Estimates for ideal, clean interfaces

Formula, Method, Remark, Ideal work of separation [J/m^2]
cubic PrCd(111)/cubic Ca₃SnO(110), ML-r2SCAN+rVV10, this method failed a lab check: work of separation, 1.39
tetragonal V₃B₂(100)/rhombohedral CaSnF₆(011̄2), ML-r2SCAN+rVV10, this method failed a lab check: work of separation, 2.42
hexagonal Co(0001)/cubic ZrRh₃(111), ML-r2SCAN+rVV10, -, 4.24
hexagonal MoP(0001)/cubic InSb(111)A, ML-r2SCAN+rVV10, this method failed a lab check: work of separation, 3.07
tetragonal CoPt(100)/tetragonal MgH₂(110), ML-r2SCAN+rVV10, this method failed a lab check: work of separation, 2.47
P6222 NbGe2(10-10) on Pm-3n Mo3Ga(100), ML-r2SCAN+rVV10, -, 4.4
hexagonal Tc(0001)/TiSi₂(010) [Fddd], ML-r2SCAN+rVV10, -, 4.45
hexagonal Zr₅Si₃(101̄0)/cubic Al(100), ML-r2SCAN+rVV10, -, 3.5
rhombohedral KPrS₂(101̄4)/trigonal GeO₂(101̄0), ML-r2SCAN+rVV10, -, 1.3
cubic K₃OI(100)/cubic NaI(100), ML-r2SCAN+rVV10, -, 0.42
monoclinic NbAs₂(201̄)/hexagonal YGa₂(101̄1), ML-r2SCAN+rVV10, -, 2.24
orthorhombic IrGe(001)/monoclinic Pd₇Se₂(001), ML-r2SCAN+rVV10, -, 2.84